Predictions of a model fitted to DFT (not first-principles results):

compound  theory  remark  density [g/cm³]
amorphous Ti81Al19 oxide  ML-r2SCAN+rVV10  a learned potential made the glass  3.81
a-B₃₈Si₉Zr₅₃  ML-r²SCAN  a learned potential made the glass  5.83